Estimated by a model fitted to DFT

Within estimated r²SCAN+rVV10, lanthanum oxytelluride (101)/cadmium diarsenide (100) is found to have an ideal work of separation of 0.6 J/m^2. Within estimated r²SCAN+rVV10, niobium disilicide (10-10)/silver oxide (110) (remark: this method failed a lab check: work of separation) is found to have an ideal work of separation of 3.4 J/m^2. Pm-3m ZrIr3(111) on Pm-3m YB6(111) was studied in estimated r²SCAN+rVV10, where its ideal work of separation equals 5.1 J/m^2. Within estimated r²SCAN+rVV10, Cu3Au(111)/TaIr3(111) is found to have an ideal work of separation of 4.3 J/m^2. Within estimated r²SCAN+rVV10, I4/mcm Zr2Ni(211) on Pm-3n V3Ge(110) is found to have an ideal work of separation of 4.2 J/m^2. Within estimated r²SCAN+rVV10, MgCu2(100)/holmium monosulfide (100) is found to have an ideal work of separation of 1.5 J/m^2. Within estimated r²SCAN+rVV10, Fm-3m Cu(100) on Cmc21 Bi2SiO5(110) (remark: this method failed a lab check: work of separation) is found to have an ideal work of separation of 1.1 J/m^2. Within estimated r²SCAN+rVV10, Ba(110) on HfSi(210) (FeB structure) (remark: this method has passed no lab check, and failed one on pairs that react) is found to have an ideal work of separation of 1.5 J/m^2. molybdenum diphosphide (111)/Pt2Si3(0001) was studied in estimated r²SCAN+rVV10, where its ideal work of separation equals 2.3 J/m^2. Within estimated r²SCAN+rVV10, platinum digermanide (101)/cubic tantalum nitride (100) is found to have an ideal work of separation of 2.2 J/m^2. P4/mmm FePt(100) on Fd-3m LaRh2(110) was studied in estimated r²SCAN+rVV10, where its ideal work of separation equals 4.2 J/m^2. P63/mmc NiSb(10-11) on P63/mmc Mg(0001) was studied in estimated r²SCAN+rVV10, where its ideal work of separation equals 1.9 J/m^2. Within estimated r²SCAN+rVV10, NbIr(101)/Sr4As2O(001) (remark: this method failed a lab check: work of separation) is found to have an ideal work of separation of 1.8 J/m^2. Within estimated r²SCAN+rVV10, Cmcm CaAg(010) on Fm-3m Pd(111) is found to have an ideal work of separation of 3 J/m^2. a film of cerium(111) on yttrium orthosilicate (001) was studied in estimated r²SCAN+rVV10 (remark: this method failed a lab check: a work of adhesion's change between two substrates), where its ideal work of separation equals 1.5 J/m^2. SrMg(111)/dimolybdenum nitride (001) was studied in estimated r²SCAN+rVV10, where its ideal work of separation equals 2.3 J/m^2.